Estimated by a model fitted to DFT

## rock-salt TbAs(100) deposited on orthorhombic YGe(111)
estimated r²SCAN+rVV10 results
work of interfacial separation: 1.27 J/m²

## Pm-3m LaZn(110) on P63/mmc Dy(10-11)
estimated r²SCAN+rVV10 results
work of interfacial separation: 1.95 J/m²